Estimated by a model fitted to DFT

## C2/c BiVO4(110) on P63/mmc BaAgSb(10-10)
estimated r2SCAN+rVV10 results
work of separation: 0.9 J/m²

## AuZn(100)/titanium hydride (112) interface
estimated r2SCAN+rVV10 results
work of separation: 2.3 J/m²

## bismuth(0001)/hafnium digermanide (010) interface
estimated r2SCAN+rVV10 results
work of separation: 1 J/m²

## yttrium dihydride (110)/lanthanum oxysulfide (0001) interface
estimated r2SCAN+rVV10 results
remark: this method failed a lab check: work of separation
work of separation: 1.4 J/m²